Output of a DFT surrogate for possibly hypothetical materials (not first-principles results):

ML-DFT-r2SCAN run on AlAg8 intermetallic (I4/mmm, No. 139) finished: universal anisotropy index A^U = 2.03
ML-DFT-r2SCAN run on Sc4Ni2AuZn intermetallic (R-3m, No. 166) finished: universal anisotropy index A^U = 0.149
ML-DFT-r2SCAN run on BiF3 (bismuth fluoride) (Cmmm, No. 65) finished: universal anisotropy index A^U = 2.01
ML-r²SCAN+rVV10 run on WSi2O7 (Pa-3, No. 205) finished: universal anisotropy index A^U = 0.41
ML-r²SCAN+rVV10 run on Ba2CaAg3Sb4 (P-4m2) finished: universal anisotropy index A^U = 0.238
ML-DFT-r2SCAN run on CaMgY (P4/nmm) finished: universal anisotropy index A^U = 1.24
ML-DFT-r2SCAN run on Cu11ZnGa4 intermetallic (Cm, No. 8) finished: universal anisotropy index A^U = 1.72
ML-r²SCAN+U run on HgNiPt3O8 (mercury nickel platinum oxide) (R-3m, No. 166) finished: universal anisotropy index A^U = 4.7
ML-DFT-r2SCAN run on Y2CrSe (Cmcm) finished: universal anisotropy index A^U = 0.43
ML-DFT-r2SCAN run on Ir3Ag2Ga4Zn4Al8 (P2/m, No. 10) finished: universal anisotropy index A^U = 0.47
ML-DFT-r2SCAN run on BaAg2Ga6 (Immm) finished: universal anisotropy index A^U = 0.68
ML-DFT-r2SCAN run on Ge3Pd4Ga2 (P-3m1, No. 164) finished: universal anisotropy index A^U = 3.1
ML-DFT-r2SCAN run on Ru4Co4In3Zn3Sc4 (F-43m, No. 216) finished: universal anisotropy index A^U = 0.52
ML-DFT-r2SCAN run on Sc3NbRu4 intermetallic (I4/mmm, No. 139) finished: universal anisotropy index A^U = 0.41
ML-r²SCAN+rVV10 run on CuSO3 (C2/m) finished: universal anisotropy index A^U = 7.5
ML-DFT-r2SCAN run on Au3Ga2In2Nb30Mn3 (P3m1, No. 156) finished: universal anisotropy index A^U = 0.241
ML-DFT-r2SCAN run on Ba2Y2In2Ag5 intermetallic (C2/m, No. 12) finished: universal anisotropy index A^U = 1.24
ML-DFT-r2SCAN run on Ga2AlTi8Ta10Hf2 (P2_1/c, No. 14) finished: universal anisotropy index A^U = 0.33
ML-DFT-r2SCAN run on HfZr5C5 (C2/m) finished: universal anisotropy index A^U = 0.051
ML-DFT-r2SCAN run on CaY2HfSe6 (calcium yttrium hafnium selenide) (C2, No. 5) finished: universal anisotropy index A^U = 0.45
ML-r²SCAN+U run on MnReF6 (P-6c2) finished: universal anisotropy index A^U = 1.73
ML-DFT-r2SCAN run on Ti4SnSe8 (titanium tin selenide) (Pca2_1, No. 29) finished: universal anisotropy index A^U = 0.79
ML-DFT-r2SCAN run on Ca3Mg7Ga4 intermetallic (C2/m, No. 12) finished: universal anisotropy index A^U = 0.98
ML-DFT-r2SCAN run on Pd6Zn2B (palladium zinc boride) (Fm-3m, No. 225) finished: universal anisotropy index A^U = 0.50